Estimates from a network trained on simulations for real and hypothetical materials.

[ML-r²SCAN with HSE06 band edges] NpFe4P12 in Im-3, vacant iron site, growth conditions most conducive to defect formation (remark: further charges may be stable): defect formation energy with EF halfway between the VBM and CBM = 2.74 eV
[ML-r²SCAN with HSE06 band edges] KBi2CuS4 in Cmc21, Sn on Bi's site, in the growth that favours it most (remark: further charges may be stable): defect formation energy with EF halfway between the VBM and CBM = 0.64 eV
[ML-r²SCAN with HSE06 band edges] Rh2O3 in Pbcn, S on O's site, in the growth that favours it most (remark: further charges may be stable): defect formation energy with EF halfway between the VBM and CBM = 1.67 eV
[ML-r²SCAN with HSE06 band edges] BaNdGaO4 in P212121, magnesium replacing gallium, growth conditions most conducive to defect formation (remark: further charges may be stable): defect formation energy with EF halfway between the VBM and CBM = -0.33 eV
[ML-r²SCAN with HSE06 band edges] MgCd2S3 in Imm2, nitrogen replacing sulfur, growth conditions most conducive to defect formation (remark: further charges may be stable): defect formation energy with EF halfway between the VBM and CBM = 2.70 eV
[ML-r²SCAN+rVV10 with HSE06 band edges] Ag2MgGeTe2S2 in C2, vacant silver site, growth conditions most conducive to defect formation (remark: further charges may be stable): defect formation energy with EF halfway between the VBM and CBM = 0.20 eV
[an ML model of the study of a defect (r²SCAN+rVV10, against HSE06's band edges)] SiTe2 in P21/c, interstitial H (remark: further charges may be stable): defect formation energy E_f (EF at midgap, most favorable chemical potentials) = 1.55 eV
[ML-r²SCAN+rVV10 with HSE06 band edges] ordered Mg0.75Cd0.25Te in P-4m2, lithium replacing magnesium, growth conditions most conducive to defect formation (remark: further charges may be stable): defect formation energy with EF halfway between the VBM and CBM = 0.18 eV